Estimated by a model fitted to DFT

surrogate HSE06 gives Te substituting for Si next to an extra, interstitial Na atom in diamond cubic Si [Fd-3m] (remark: shallow levels aren't counted) a +2/+1 level below the conduction band minimum of 0.78 eV.